# Surrogate-model predictions for materials that may not exist

Calculations on LaNbP2O8 (space group C2, monoclinic) with ML-r²SCAN+U yield a m_h of 9 m₀.
Calculations on BaPuSbPbO6 (space group C2/m, monoclinic) with ML-r²SCAN+U yield a m_h of 12 m₀.
With ML-r²SCAN, averaged at 300 K, over all directions, we obtain for Be3CaO4 (space group Pmn21, orthorhombic) a ⟨m_h*⟩ of 2.2 m₀.
With ML-HSE06 with spin-orbit coupling where it matters, averaged at 300 K, over all directions, we obtain for CaSiAs2 (space group I-42d, tetragonal) an avg. m_h* at the HSE06 level of 0.31 m₀.
Calculations on Tl2Sb2O(PO4)2 (space group C2/c) with ML-r2SCAN yield a m_h of 2.4 m₀.
With ML-r2SCAN, we obtain for Na3Ga(HPO4)(PO4)(OH) (space group C2/m) a m_h of 9 m₀.
Calculations on PbTb2Se4 (space group R-3m) with ML-r²SCAN+rVV10, without spin-orbit coupling, averaged at 300 K, over all directions yield a ⟨m_h*⟩ of 0.6 m₀.
Calculations on Co4DyBaO7 (space group Cmc21, orthorhombic) with ML-r²SCAN+U yield a m_h of 7 m₀.
Calculations on SnMgLi2S4 (space group P1, triclinic) with ML-r²SCAN+rVV10 yield a m_h of 1.7 m₀.
With ML-r²SCAN+rVV10, we obtain for V3Be8Na3P4S11 (space group P21/m, monoclinic) a m_h of 1.3 m₀.
With ML-r²SCAN+rVV10, we obtain for K3As3PI3Br12 (space group C2/c, monoclinic) a m_h of 1.7 m₀.
With ML-r2SCAN, we obtain for KMgLaWO6 (space group R3m) a m_h of 3.0 m₀.
With ML-r²SCAN+rVV10, we obtain for GaS2 (space group P-4m2, tetragonal) a m_h of 1.5 m₀.
Calculations on Sc2(SeO3)3·3H2O (space group R3c, rhombohedral) with ML-r2SCAN yield a m_h of 11 m₀.
Calculations on VTi2Li2Na4PSe10 (space group P42mc, tetragonal) with ML-r2SCAN yield a m_h of 2.5 m₀.
With ML-r²SCAN+rVV10, we obtain for BaSb2Br6·5H2O (space group C2/c, monoclinic) a m_h of 4 m₀.